Estimates, from a fitted model

Columns: ML-estimated thermal expansion coefficient [×10⁻⁶ K⁻¹]; ML-estimated Young's modulus [gigapascals]; ML-estimated mean atomic volume [Å³]; ML-estimated total thermal conductivity [W/(m K)]; ML-estimated enthalpy of formation [eV/atom]
Sr2F: 27.3 29.2 32.5 21.8 -2.0
PdAg4: 16.3 105 16.48 304 -0.06
Y0.8Nd0.2B6: 6.0 218 9.90 45.8 -0.46
W3Ca2Cs2O12: 15.7 52 18.12 1.22 -2.6
Fe1.8Co0.2N0.65C0.27: 13.5 218 9.81 5.8 -0.08
W4InK3O15: 15.5 69 15.45 1.54 -2.3
AlZnCrS4: 9.6 114 18.04 2.23 -1.1
PbGa5Pr5 (P-6m2): 13.6 88 25.9 5.0 -0.72
SnO5Mo (C2/c): 8.0 87 14.32 4.22 -1.9
Pb2Y3N3O16: 14.3 81 12.49 2.08 -1.6
Ag2TeSe3: 17.8 27.7 25.1 0.431 -0.10
EuMg2H6: 15.1 77 11.39 5.1 -0.43
TmSbO4: 6.9 183 12.36 5.5 -2.7
InNb3LiNaO10: 11.7 146 12.05 1.57 -2.6
Si0.9Cd0.1Te: 12.8 43.2 28.4 1.54 -0.15
KYbW2O7.95S0.05: 10.1 131 12.98 3.18 -2.8
Mg3.49Y0.01Sb1.7Bi0.3: 21.7 41.3 26.1 1.44 -0.46
platinum difluoride: 8.9 64 13.64 9.1 -1.2
SnMg6Rb2As6: 18.1 54 26.5 1.97 -0.69
Ca2Ti2O7 (Fd-3m): 12.9 255 11.36 3.00 -3.4
Al4GeC4: 7.4 254 11.73 11.4 -0.15
CoMgGeO4: 9.0 201 10.42 4.65 -2.2
Co3MnK6O8: 20.7 48.0 17.34 1.71 -1.6
CrLaTeO6: 6.3 160 13.24 4.39 -2.4